## La2TiPdCa2O2 in P-4m2
ML-r²SCAN results
predicted band gap: 0.00 eV

## film of orthorhombic nickel germanide (101) on tetragonal barium trisulfide (001)
ML-r2SCAN+rVV10 with HSE06 band edges results
remark: this method failed a lab check
n-type Schottky barrier: 0.92 eV

## Rb2Ag4S3 in P4
ML-r2SCANh results
remark: without LO-TO splitting
highest phonon wavenumber at q = 0 (without LO–TO splitting): 293 cm^-1

## LiScVO4 in Imma, neutral O vacancy, O-rich
ML-r²SCAN results
E_f: 4.92 eV

## Cs2Ga2HgGe2Te6 in P21/c
ML-HSEsol results
static dielectric constant: 12.1

## cubic potassium bromide (110)/tetragonal lead titanate (210)
ML-r2SCAN+rVV10 results
remark: this method failed a lab check
ideal work of separation (W_sep): 0.68 J/m^2

## amorphous Al36Sr26Si22Mg16 oxide
ML-r²SCAN results
remark: a learned potential made the glass
predicted band gap (tail states included): 4.07 eV

## glassy silicon scandium strontium oxide (Si0.54Sc0.37Sr0.09O1.725)
ML-r²SCAN results
remark: a learned potential made the glass
energy of formation per atom: -3.24 eV per atom